Estimates, from a fitted model

# ML-estimated bandgap [electron-volts]; ML-estimated Debye temperature [K]; ML-estimated highest phonon frequency ω_max [cm-1]
Sr5Co6SiBrO16: 2.10, 365, 807
RbNa8(La7O12)3: 4.93, 359, 567
RbI0.85Br0.15O4: 3.41, 192, 884
GaTeAuS: 1.63, 177, 355
YMg3N3: 3.04, 647, 616
Ge0.14TePb0.86: 0.30, 171, 50.5
LaSc3MnO7: 3.53, 528, 707
Zn0.8S0.85Ga0.15Sb0.2: 1.97, 307, 360
Sr3Gd2P4S16: 3.26, 261, 573
Y3SbS7: 1.91, 303, 376
SmFe3B4O11.4S0.6: 2.80, 521, 1423
Sr3Bi2Te2O4: 1.07, 231, 485
Mn0.1Zn0.9Cr2Se4: 1.30, 273, 301
SnH5I2N2CBr: 1.81, 148, 2905
CuSb3S5: 1.18, 227, 339
Y0.5Bi1.5S3: 1.00, 214, 301
SnAu2O3F2: 1.77, 237, 733
Lu0.9Er0.1VO4: 3.73, 408, 903
LuGaS3: 2.96, 256, 392
SmBiFe2O6: 1.84, 396, 658
Cu1.87Bi0.13O: 2.19, 195, 604
CuAsPbSe3: 1.14, 175, 258
In0.74Ga0.26NO0.05: 1.43, 430, 673
N2PdO6: 2.23, 245, 1602
Li0.5GeIn0.0175Pb1.7325S4: 2.04, 202, 469
AgGeCl3: 3.36, 150, 371
Bi24PO41: 3.09, 225, 779
Nd2O2.91N0.09: 4.52, 361, 556
Ni2FeCl6: 3.14, 220, 354
NbTlPbS4: 1.43, 171, 411
Dy(FeS2)3: 0.49, 311, 399
CsNd(SnTe3)2: 0.80, 135, 201